Estimates for ideal, clean interfaces

ML-estimated r2SCAN+rVV10 predicts that fcc Al(110) grown on tetragonal CuGaSe$_{2}$(110) (remark: this method failed a lab check: work of separation) has an ideal work of separation of 1 J/m².

ML-estimated r2SCAN+rVV10 predicts that hexagonal TaSi$_{2}$(0001) grown on hexagonal Co(10$\bar{1}$1) has an ideal work of separation of 4.81 J/m².

ML-estimated r2SCAN+rVV10 predicts that tetragonal Mo$_{5}$Si$_{3}$(110) grown on orthorhombic Cu$_{2}$SnTe$_{3}$(010) has an ideal work of separation of 2.21 J/m².

ML-estimated r2SCAN+rVV10 gives orthorhombic YGe(010) grown on C49 ZrSi$_{2}$(010) an ideal work of separation of 2.63 J/m².

ML-estimated r2SCAN+rVV10 predicts that P21/m Ta2Se3(10-1) on P-43m Cu3NbS4(110) (remark: this method failed a lab check: work of separation) has an ideal work of separation of 0.47 J/m².

ML-estimated r2SCAN+rVV10 gives Ca(001) on LaGaO3(100) (orthorhombic perovskite structure) (remark: this method failed a lab check: a work of adhesion's change between two substrates) an ideal work of separation of 2.18 J/m².

ML-estimated r2SCAN+rVV10 predicts that Fd-3m HfW2(111) on Im-3m Nb(111) has an ideal work of separation of 5.55 J/m².

ML-estimated r2SCAN+rVV10 predicts that tetragonal Nb$_{5}$Si$_{3}$(110) grown on cubic Ca(111) has an ideal work of separation of 2.27 J/m².